BeAl2SiN4 in I-4, No. 82
functional: ML-DFT-r2SCAN
static dielectric constant: 8.3

amorphous P2O5-ZnO-WO3-ZrO2 (molar ratio 41.8:24.1:19.9:14.2)
functional: ML-DFT-r2SCAN
remark: a learned potential made the glass
static dielectric constant: 7.42

amorphous Te46As19Si18Se17
functional: an ML model of a learned potential
density: 4.45 g/cm³

LaMgGeH in P3m1, No. 156
functional: ML-r²SCAN+rVV10
mean lattice thermal conductivity with one isotope of each element at 300 K by the Boltzmann equation in r2SCAN: 8.2 W/(m K)

Ni4H4BrKN2O3 in P21/c, No. 14
functional: ML-r²SCAN+rVV10
hole mass: 3.19 m_e

interface between a-Sr0.8Al0.2O1.1 and SiGe3
functional: ML-r²SCAN with hybrid band edges
remark: a learned potential made the glass; this method failed a lab check
electron barrier: 1.85 eV

MgZn6Ga6 in P6/mmm, No. 191, (10-13) surface
functional: ML-DFT-r2SCAN
surface energy: 0.60 J/m2

FeC2S4 (2L)
functional: ML-r²SCAN+rVV10
remark: this method failed a lab check
work of separation: 0.260 J/m²

Ca2MgP2 in Cmc21, No. 36
functional: ML-HSEsol
electronic permittivity: 6.93

cubic TiN(100)/monoclinic Ba2ZnO3(010) stack
functional: ML-r²SCAN+rVV10 with HSE06 band edges
remark: this method failed a lab check
electron barrier: 2.19 eV

Ca2RhAg3 in R-3m, No. 166, (11-23) surface
functional: ML-DFT-r2SCAN
work function: 3.37 eV

R-3m Y2C(0001) on P63mc PbI2(0001) [4H polytype]
functional: ML-r²SCAN+rVV10
remark: this method failed a lab check
work of separation: 1.53 J/m²

AgRhSe2 in R3m, No. 160
functional: ML-r²SCAN+rVV10
shear modulus: 23.1 GPa

HoMgNi in P-62m, No. 189
functional: ML-DFT-r2SCAN
shear modulus: 22.3 GPa

LaTi6Cu2Si3Ir in Pmmm
functional: ML-DFT-r2SCAN
formation energy: -0.61 eV/atom

CuCa2GaS4 in I-4, No. 82
functional: ML-r²SCAN+rVV10
shear modulus: 12.9 GPa